Machine-learning estimates, not calculations

- wurtzite AlN, cobalt in an interstitial position neighboring a silicon-on-aluminum substitution: ML-estimated HSE06 (remark: shallow levels aren't counted) (3+/2+) triple donor level above the valence band 1 eV
- HfZrO₄ (space group Pc, No. 7), hydrogen in an interstitial position neighboring a sodium-on-hafnium substitution, alloy in an ordered configuration: ML-estimated HSE06 (remark: shallow levels aren't counted) (+/0) donor level above the valence band 0.82 eV